These notes report only estimates from a machine-learned model of what the named methods would give, not calculations or measurements. Some random noise has been added.

In the surrogate HSE06 hybrid DFT description of substitutional hafnium complexed with substitutional zirconium (Hf_Si–Zr_Si) in Si, the binding energy (energy cost of separating the pair) for neutral pair from neutral constituents is 1.79 eV.
If surrogate HSE06 hybrid DFT is used for a defect pair of an interstitial lithium atom and substitutional niobium on the germanium site in zinc-blende SiGe (F-43m, cubic, ordered alloy), the resulting binding energy of the complex (isolated defects minus complex) for neutral defects is 0.8 eV.
Modelling an interstitial silver atom trapped by a cluster of two Bi substituted next to a vacancy in diamond-cubic germanium with surrogate HSE06 hybrid DFT, one finds that the attachment energy (one extra neutral interstitial joining a neutral cluster, positive if bound) is 2.6 eV.
With the surrogate HSE06 hybrid DFT functional, the incremental interstitial binding energy for boron at an interstitial site bound to a vacancy whose nearest neighbours include one P in Si (remark: all defects neutral) works out to about 6.5 eV.
[surrogate HSE06 hybrid DFT] The association energy (positive if bound) for neutral pair from neutral constituents for silicon-site phosphorus next to the hafnium interstitial in zinc blende Si0.5Ge0.5 (F-43m, an ordered alloy) is 0.5 eV.
If you need the interstitial trapping energy (energy before capture minus energy after, neutral charge states throughout) for diamond cubic Si containing interstitial nitrogen attached to a vacant site bordered by three As in substitutional positions, surrogate HSE06 hybrid DFT gives 1.73 eV.
The predicted binding energy (positive if they attract) (between neutral defects) for Ag on Si's site next to Sc on Si's site in diamond cubic Si (Fd-3m), using surrogate HSE06 hybrid DFT, is about 1.8 eV.
If surrogate HSE06 hybrid DFT is used for the vacancy-dopant cluster N3SiV in diamond-cubic Ge (Fd-3m), the resulting total binding energy (neutral cluster relative to all its separate neutral parts, positive if bound) is 5.26 eV.
If you need the binding energy (positive if they attract) (between neutral defects) for a defect pair of the sulfur interstitial and scandium on the silicon site ($\mathrm{S_{i}}$–$\mathrm{Sc_{Si}}$) in zinc-blende SiGe (F$\bar{4}$3m, an ordered alloy), surrogate HSE06 hybrid DFT gives 1.58 eV.
The pair binding energy (positive means attraction) for neutral defects obtained with surrogate HSE06 hybrid DFT for a vacancy of Si next to O on Si's site in zinc-blende SiGe (F-43m, an ordered alloy) is about 1.6 eV.
Result for the complex formed when one gold atom in an interstitial position joins a vacancy whose nearest neighbours include two Si in diamond-cubic Ge (Fd-3m) (remark: all defects neutral), surrogate HSE06 hybrid DFT level, binding energy of the added interstitial: 4.85 eV.
In this work, the E$_{b}$ for neutral pair from neutral constituents (positive means attraction) for the (Pt$_{Ge}$–Mo$_{Ge}$) defect complex in germanium at the surrogate HSE06 hybrid DFT level is 0.7 eV.
Surrogate HSE06 hybrid DFT complex binding energy for neutral pair from neutral constituents (energy released on pairing) for the (Sr_Ge + Sc_Si) complex in zinc-blende SiGe (an ordered alloy): about 2.72 eV.
Estimated interstitial-to-cluster binding energy for the InV cluster in diamond-cubic Ge with an interstitial tungsten atom attached (remark: all defects neutral) (surrogate HSE06 hybrid DFT): 2.65 eV.
